Surrogate-model predictions for materials that may not exist:

ML-DFT (r2SCAN) run on PtGeO4 (P2/m) finished: stiffness coefficient c44 = 134.0 GPa
ML-DFT (r2SCAN) run on CoPd4Au4 (P2/m) finished: stiffness coefficient c44 = 55.3 GPa